Surrogate-model predictions

## 3C-SiC (F-43m, no. 216), phosphorus–nickel complex (P<sub>Si</sub>–Ni<sub>i</sub>)
ML-estimated HSE06 results
complex binding energy (neutral defects, positive if bound): 0.06 eV

## c-In<sub>2</sub>O<sub>3</sub>, hafnium–copper complex (Hf<sub>In</sub>–Cu<sub>i</sub>)
surrogate HSE06 results
complex binding energy (Hf<sub>In</sub><sup>+1</sup> + Cu<sub>i</sub><sup>+2</sup> → (Hf<sub>In</sub>–Cu<sub>i</sub>)<sup>+3</sup>, positive if bound): -0.71 eV

## HfZrO4 (Pc), Na on Hf's site next to S on O's site, an ordered alloy
ML-HSE06 results
complex binding energy (Na<sub>Hf</sub><sup>-3</sup> + S<sub>O</sub><sup>+4</sup> → (Na<sub>Hf</sub>–S<sub>O</sub>)<sup>+1</sup>, positive if bound): 3.61 eV

## AlN, yttrium–oxygen complex (Y<sub>Al</sub>–O<sub>i</sub>)
ML-estimated HSE06 results
complex binding energy (Y<sub>Al</sub><sup>0</sup> + O<sub>i</sub><sup>+1</sup> → (Y<sub>Al</sub>–O<sub>i</sub>)<sup>+1</sup>, positive if bound): 0.58 eV

## monoclinic ZrO<sub>2</sub>, fluorine–sodium complex (F<sub>O</sub>–Na<sub>Zr</sub>)
surrogate HSE06 results
complex binding energy (F<sub>O</sub><sup>+1</sup> + Na<sub>Zr</sub><sup>-1</sup> → (F<sub>O</sub>–Na<sub>Zr</sub>)<sup>0</sup>, positive if bound): 0.87 eV

## m-HfO<sub>2</sub>, vacancy–copper complex (V<sub>Hf</sub>–Cu<sub>i</sub>)
ML-HSE06 results
complex binding energy (Fermi energy at mid-gap, positive if bound): 3.96 eV

## rutile SnO<sub>2</sub> (P4<sub>2</sub>/mnm, no. 136), complex of tin-site antimony and the vanadium interstitial
ML-predicted HSE06 results
complex binding energy (Sb<sub>Sn</sub><sup>+1</sup> + vanadium<sub>i</sub><sup>0</sup> → (Sb<sub>Sn</sub>–vanadium<sub>i</sub>)<sup>+1</sup>, positive if bound): 0.14 eV

## Ge, gold–tin complex (Au<sub>Ge</sub>–Sn<sub>Ge</sub>)
ML-HSE06 results
complex binding energy (neutral defects, positive if bound): 0.18 eV